Throughout this document, values are a machine-learned model's estimates of what the named functional would produce, not calculations or measurements. Some random noise has been added.

The ML-estimated r2SCAN value of the energy of segregation (dopant at the optimal interface site minus dopant in the semiconductor) for Se substituting for Si at the boundary between Si(001) and a film of W (bcc) (remark: an idealized interface) is -2.1 eV.
For reference, the ML-estimated r2SCAN best-site segregation energy for the As_Ge substitutional defect at the Ge(111) face beneath a layer of Au (fcc) (remark: an idealized interface) is -1.1 eV.
Based on ML-estimated r2SCAN, the dopant segregation energy (best interface site relative to the semiconductor interior, negative if the interface is preferred) for the Cu/Ge(110) interface with substitutional As (remark: an idealized interface) is estimated at -1.2 eV.
Based on ML-estimated r2SCAN, the segregation energy (best interface site versus semiconductor bulk, negative values favour pile-up) for one Se atom in place of a host Si atom at the plane of contact between Cr and SiGe(110) (remark: an idealized interface) is estimated at about -2.2 eV.
According to ML-estimated r2SCAN, the bulk-to-interface transfer energy (dopant energy at the best interface site minus that in the semiconductor) for a-Y2O3 on SiGe(001) with one Hf atom in an interstitial position at the interface (remark: an idealized interface; a learned potential made the glass) equals -2.70 eV.
The short answer is that the ML-estimated r2SCAN interfacial dopant segregation energy for the Nb3Sn/Si(001) heterointerface hosting an extra Li atom between lattice sites (remark: an idealized interface) is -0.7 eV.
Within the ML-estimated r2SCAN approximation, the best-site segregation energy (interface minus semiconductor interior) for the As-on-Si substitution at the interface of a-Ga0.9Al0.1O1.5 on Si(001) (remark: an idealized interface; a learned potential made the glass) takes the value about -0.41 eV.
